# Surrogate-model predictions for real and hypothetical materials

Q: What does ML-r2SCAN give for Hf3Zr4Cu4Ni (I4mm)?
A: The bulk modulus B is 127 GPa.

Task: estimate the ML-r2SCAN result for Sc2Cu2Be15 (R-3m).
Answer: bulk modulus B 120 GPa